Learned estimates of DFT results for real and hypothetical materials (not first-principles results)

formula & space group & theory & result \\
\hline
(100)-oriented HfNi$_{2}$Ge surface & Fm-3m, no. 225 & ML-r2SCAN & tensile surface stress τ averaged over in-plane directions 2.0 N/m \\
POF & P2$_{1}$2$_{1}$2$_{1}$, no. 19 & ML-r2SCAN+rVV10 & glass limit of κ$_{lat}$ 0.62 W/(m K) \\
Ca4Pt2Ni & R-3m & ML-r2SCAN & imaginary part of the dielectric constant due to interband transitions at 0.5 eV 50 \\
Ba10Ag4Au & R-3m & ML-r2SCAN & bulk modulus under hydrostatic loading 12 GPa \\
ScGdO$_{2}$I$_{2}$ & Pmm2, no. 25 & ML-r2SCAN+rVV10 shifted to the HSE06 gap & Δn at 589 nm 0.11 \\
Al$_{3}$Rh$_{2}$Y$_{2}$ & C2/m, no. 12 & ML-r2SCAN & imaginary part of the dielectric constant due to interband transitions at 0.75 eV 46 \\
Ga$_{9}$Mg$_{10}$Ba$_{5}$Sb$_{5}$ & Cmce, no. 64 & ML-r2SCAN & ρ·λ 77 ×10⁻¹⁶ Ω m² \\
W$_{2}$CrErO$_{8}$ & P2/c, no. 13 & ML-r2SCAN & zero-point vibrational energy 70 meV per atom \\
junction between GaAs and Hg$_{0.375}$Mg$_{0.625}$S$_{0.4375}$Se$_{0.5625}$, coherently strained to (001)-oriented GaAs & - & ML-HSE06 with spin–orbit coupling & estimated energy gap of Hg$_{0.375}$Mg$_{0.625}$S$_{0.4375}$Se$_{0.5625}$ 1.9 eV \\
CrSnKCl$_{6}$ & P312, no. 149 & ML-r2SCAN+U+rVV10 shifted to the HSE06 gap & 589 nm absorption coefficient due to k-conserving transitions 0 per μm \\
Nb3VP2O15 & C2/c & ML-r2SCAN shifted to the HSE06 gap & long-wavelength birefringence 0.06 \\
CeLa$_{2}$Cs$_{2}$O$_{6}$ & C2/m, no. 12 & ML-r2SCAN shifted to the HSE06 gap & estimated excess of the optical onset over the energy gap 0.23 eV \\
ScLi$_{2}$AsSe$_{4}$ & P2/m, no. 10 & ML-r2SCAN shifted to the HSE06 gap & direct absorption edge (α = 1 μm⁻¹) 2.2 eV \\
Rb3KAu4Zn4 & P-3m1 & ML-r2SCAN & total solar absorptance of an opaque surface 40 % \\
Au$_{6}$Cu$_{7}$ZnMg$_{4}$Hf & F-43m, no. 216 & ML-r2SCAN & maximum local spin magnetic moment μ$_{spin}$ within a sphere 0.3 Bohr magnetons \\
AuPt$_{3}$Y & P4mm, no. 99 & ML-r2SCAN & magnetic moment 0.00 μB/atom \\